At the ML-r2SCAN+rVV10 level, Al(111) on top of Y2Si2O7(111) (remark: this method failed a lab check) shows a W_sep of 0.83 J/m².
At the ML-r2SCAN+rVV10 level, CoAl(110) on Sn-ended SrSnO3(010) (orthorhombic perovskite structure) (remark: this method failed a lab check) shows a W_sep of 2.15 J/m².
At the ML-r2SCAN+rVV10 level, Ag(001) on top of Mo-terminated Mo3Si(110) (remark: this method failed a lab check) shows a W_sep of 2.76 J/m².
According to ML-r2SCAN+rVV10, Ba(110) on Li2SiO3(100) (lithium metasilicate structure) (remark: this method failed a lab check) has a W_sep of 0.44 J/m².
At the ML-r2SCAN+rVV10 level, NiAl(110) on top of Ti-terminated Ti5Si3(0001) (remark: this method failed a lab check) shows a W_sep of 2.99 J/m².
According to ML-r2SCAN+rVV10, TiN(001) on top of Sr-terminated SrSnO3(010) (remark: this method failed a lab check) has a W_sep of 0.91 J/m².
According to ML-r2SCAN+rVV10, Cu3Au(111) on top of VSi-terminated V3Si(001) (remark: this method failed a lab check) has a W_sep of 3.41 J/m².
According to ML-r2SCAN+rVV10, K(110) on top of WO2(111) (remark: this method failed a lab check) has a W_sep of 1.13 J/m².
According to ML-r2SCAN+rVV10, CuZn(110) on Pt2Si(112) (ThH2 structure) (remark: this method failed a lab check) has a W_sep of 2.97 J/m².
At the ML-r2SCAN+rVV10 level, CoAl(110) on top of HfN(001) (remark: this method failed a lab check) shows a W_sep of 3.07 J/m².
According to ML-r2SCAN+rVV10, Bi(0001) on top of OsO2(110) (remark: this method failed a lab check) has a W_sep of 1.20 J/m².
According to ML-r2SCAN+rVV10, Pt3Sn(111) on top of NaCl(001) (remark: this method failed a lab check) has a W_sep of 0.42 J/m².
At the ML-r2SCAN+rVV10 level, Os(0001) on top of Sr-terminated SrSnO3(010) (remark: this method failed a lab check) shows a W_sep of 0.91 J/m².
According to ML-r2SCAN+rVV10, RuAl(110) on top of PtSi(111) (remark: this method failed a lab check) has a W_sep of 3.41 J/m².
At the ML-r2SCAN+rVV10 level, CuPd(110) on O-ended PtCoO2(01−11) (delafossite structure) (remark: this method failed a lab check) shows a W_sep of 2.31 J/m².
According to ML-r2SCAN+rVV10, Os(0001) on Hf-ended SrHfO3(101) (orthorhombic perovskite structure) (remark: this method failed a lab check) has a W_sep of 1.62 J/m².
According to ML-r2SCAN+rVV10, Ca(111) on top of Bi2O3(−101) (remark: this method failed a lab check) has a W_sep of 2.83 J/m².
At the ML-r2SCAN+rVV10 level, AgMg(110) on Ti-ended PbTiO3(100) (tetragonal perovskite structure) (remark: this method failed a lab check) shows a W_sep of 1.27 J/m².
At the ML-r2SCAN+rVV10 level, Au(111) on top of B-terminated HfB2(0001) (remark: this method failed a lab check) shows a W_sep of 2.84 J/m².
At the ML-r2SCAN+rVV10 level, Ga(010) on Sr-ended SrHfO3(101) (orthorhombic perovskite structure) (remark: this method failed a lab check) shows a W_sep of 1.13 J/m².
At the ML-r2SCAN+rVV10 level, Be(0001) on top of corundum-structured In2O3(11−20) (remark: this method failed a lab check) shows a W_sep of 2.27 J/m².
According to ML-r2SCAN+rVV10, Sr(111) on top of OsO2(110) (remark: this method failed a lab check) has a W_sep of 3.40 J/m².
According to ML-r2SCAN+rVV10, Ni(001) on top of RuB2(110) (remark: this method failed a lab check) has a W_sep of 4.60 J/m².
According to ML-r2SCAN+rVV10, Pb(001) on top of CoSi2(110) (remark: this method failed a lab check) has a W_sep of 1.51 J/m².